# Learned estimates of DFT results for known or invented materials (not calculations)

CdGaSeS (#24), In incorporated on the Cd sublattice (In_Cd) | ML-HSE06 (remark: further charges may be stable) | (0/+1) CTL above the VBM 1.69 eV
Y2Ir6C (#25) | ML-r2SCAN | predicted E_gap 0.00 eV
Fm-3m VH2(111) on Pm-3m Mg3NF3(100) | ML-r2SCAN+rVV10 with HSE06 band edges (remark: this method failed a lab check) | electron barrier height 2.61 eV
Ba3Pt7Si2 (#166) | ML-PBEsol | ρ(300 K) 26.1 μΩ·cm
a-Sn40Ba17Te17Se26 (at.%) | ML-r2SCAN+rVV10 (remark: a learned potential made the glass) | material density 5.51 g/cc
amorphous Si75Y18B7 oxide | ML-r2SCAN+rVV10 (remark: a learned potential made the glass) | energy of formation -3.09 eV/atom
amorphous Sb6As6Se88 | ML-r2SCAN+rVV10 (remark: a learned potential made the glass) | energy of formation 0.05 eV/atom
Sr16Nb3P16N3Cl38 (#4) | ML-r2SCAN+rVV10 | heat of formation -2.02 eV/atom
Zn2MnCl6 (#4) | ML-r2SCAN+U+rVV10 and PBEsol+U | ε∞ 3.22
PbBi2S4 in bilayer form | ML-r2SCAN+rVV10 (remark: this method failed a lab check) | separation energy per unit area 0.280 J/m²
AlZn2P (#1) | ML-HSE06 | predicted E_gap 0.00 eV
SrYCo6B (110) (#216) | ML-r2SCAN | vacuum work function 3.20 eV